Estimates, from a fitted model

ML-estimated band-gap energy [electron volts]:
In$_2$Te$_{2.46}$S$_{0.54}$: 1.1
Be$_{0.9}$Mg$_{0.1}$O: 9.3
Sc$_{0.97}$In$_{0.03}$ReO$_4$: 0.72
EuAg$_2$TlO$_4$: 2.2
HgSe$_{0.23}$S$_{0.77}$: 0.78
Ag0.08Na0.92I: 4.8
Ba$_2$YIn$_{0.96}$Ga$_{0.04}$Te$_5$: 1.3
Te$_{0.96}$S$_{0.04}$: 0.41
Bi$_2$CuSO$_7$: 2.4
Ni0.31Hg0.69Te: 0.26
Ge$_{0.3}$Sn$_{0.7}$Bi$_2$Se$_4$: 0.43
K$_{0.7}$Rb$_{0.3}$H: 4.8
GaAs$_{0.82}$Bi$_{0.18}$: 0.53
LaGd3WO9 (P63): 3.8
Ce4GaSb0.8As0.2S9: 2.0
Sb$_5$S$_7$: 1.7
K$_{0.1}$Cs$_{0.9}$PbI$_3$: 1.8
BaGa$_{1.5}$In$_{0.5}$TiSe$_6$: 1.5
RbIn$_3$Se$_5$: 2.1
GaSb$_{0.56}$As$_{0.44}$: 0.76
Na$_3$V$_5$H$_{24}$O$_{25.6}$S$_{0.4}$: 3.6
InSb0.06As0.94: 0.35
La2NiPO6: 3.5
Rb$_3$Ba(AlO$_2$)$_5$: 5.8